Rough figures, taken from calculations and perturbed at random.

Q: What is the approximate r²SCAN E_bind (energy cost of separating the pair) for Ta(Hf)[-1] + V(O)[-1] → (Ta(Hf)-V(O))[-2] for the complex formed by hafnium-site tantalum and an oxygen-site vacancy in hafnium zirconium oxide (HfZrO4) (No. 7, atomically ordered alloy)? A: 0.99 eV.
In the approximate HSE06 description of the complex formed by a substitutional silicon dopant and the carbon self-interstitial in cubic diamond (C), the E_bind (energy cost of separating the pair) for n-type limit, EF = Ec is 2.84 eV.
Next is As on N's site next to Mg on Ga's site in wurtzite GaN (P63mc) (remark: As_N–Mg_Ga can rearrange into a lower defect), where approximate r²SCAN puts the E_bind (energy cost of separating the pair) for As(N)[0] + Mg(Ga)[-1] → (As(N)-Mg(Ga))[-1] at about -0.4 eV.
The E_bind (energy cost of separating the pair) for Al(Zr)[-1] + F(O)[0] → (Al(Zr)-F(O))[-1] obtained with approximate PBE0 for the complex formed by zirconium-site aluminum and oxygen-site fluorine in hafnium zirconium oxide (HfZrO4) (No. 7, atomically ordered alloy) is about 0.47 eV.
